Output of a DFT surrogate for real and hypothetical materials (not first-principles results)

Task: estimate the ML-DFT (r2SCAN) result for monoclinic Rh$_{3}$Ti$_{5}$V$_{7}$Zn$_{18}$ in C2.
Answer: room-temperature resistivity 129 uOhm cm